Compound  Space group  Case  Method  Result
Ga₈As₇Ge  #216  (110) face  an ML model of the study of adsorption in HSE06 (starting from r2SCAN's structures)  adsorption energy of Cl by HSE06 -0.70 eV
Bi₁₇As₂  #12  (111) face  ML-DFT-r2SCAN  adsorption energy of OOH by r2SCAN 3.59 eV